CaPtPd2(001) (P4/mmm)
functional: ML-r2SCAN
surface energy: 1.26 J/m2

melt-quenched amorphous Sb0.77Te0.1S0.13
functional: ML-r²SCAN+rVV10
remark: a learned potential made the glass
Young's modulus: 28.1 GPa

molybdenum monocarbide (10-10) (P-6m2) on top of zirconia(11-1) (P21/c)
functional: ML-r²SCAN+rVV10 with HSE06 band edges
remark: this method failed a lab check
electron barrier: 1.92 eV

Ca5VCoO6F6(111) (P1)
functional: ML-r2SCAN
surface energy: 0.62 J/m2